Surrogate-model predictions

At the ML-estimated DFT-HSE06 level, a scandium–vacancy defect pair (ScGa–VO) in beta-gallia (space group C2/m) shows an association energy for Fermi level at the conduction band minimum (positive means attraction) of -0.17 eV.
According to ML-predicted DFT-HSE06, a defect pair of a substitutional Zn impurity at the B site and a substitutional Sn impurity at the B site in h-boron nitride (space group P6_3/mmc, #194) has an association energy for (Sn$_{\mathrm{B}}$-Zn$_{\mathrm{B}}$)[2-] formed from Sn$_{\mathrm{B}}$[-] + Zn$_{\mathrm{B}}$[-] (positive means attraction) of -0.41 eV.
At the ML-DFT-HSE06 level, a cadmium–chlorine defect pair (CdAl–ClN) in wurtzite aluminium nitride (space group P6$_{3}$mc) shows an association energy for (Cd$_{\mathrm{Al}}$-Cl$_{\mathrm{N}}$)[-] formed from Cd$_{\mathrm{Al}}$[-] + Cl$_{\mathrm{N}}$[0] (positive means attraction) of 0.71 eV.
According to ML-estimated DFT-HSE06, a beryllium–cobalt defect pair (Be$_{\mathrm{Si}}$–Co$_{\mathrm{i}}$) in 4H-carborundum (space group P6$_{3}$mc) has an association energy for (Be$_{\mathrm{Si}}$-Co$_{\mathrm{i}}$)[+] formed from Be$_{\mathrm{Si}}$[-] + Co$_{\mathrm{i}}$[2+] (positive means attraction) of 2.62 eV.